Approximate values: calculated results with some random noise added.

Approximate HSE | the S_N-Mg_B complex in cubic boron nitride | E_bind (energy released on pairing) for neutral defects | about 5.43 eV
Question: For the Li_Ga-Al_Ga complex in wurtzite gallium nitride, what is the E_bind (energy released on pairing) for neutral defects in approximate HSE? Answer: about 0.10 eV.
According to approximate HSE, the E_bind (energy released on pairing) for neutral defects for the C_Si-B_Si complex in c-silicon equals -0.54 eV.
We report the approximate HSE E_bind (energy released on pairing) for neutral defects for the P_Si-Mg_Si complex in α-quartz silica (#154) (remark: the host may rearrange around Mg_Si(0)) as 6.04 eV.
With approximate HSE, the E_bind (energy released on pairing) for neutral defects for the Li_i-S_O complex in B4 zinc oxide is about 0.27 eV.
Applied to the H_i-H_i complex in cubic indium oxide, approximate HSE gives the E_bind (energy released on pairing) for neutral defects as about 0.24 eV.
[approximate HSE] The E_bind (energy released on pairing) for neutral defects for the Zn_Si-C_Si complex in c-silicon is 1.21 eV.
Q: What is the approximate HSE E_bind (energy released on pairing) for neutral defects for the Co_i-In_Si complex in diamond cubic silicon (#227)? A: 1.8 eV.
Next is the V_P-S_P complex in ZB indium phosphide (remark: the host may rearrange around S_P–v_P(0)), where approximate HSE puts the E_bind (energy released on pairing) for neutral defects at about 1.13 eV.
Question: For the Zr_Hf-Sc_Hf complex in monoclinic hafnium oxide, what is the E_bind (energy released on pairing) for neutral defects in approximate HSE? Answer: 0.2 eV.
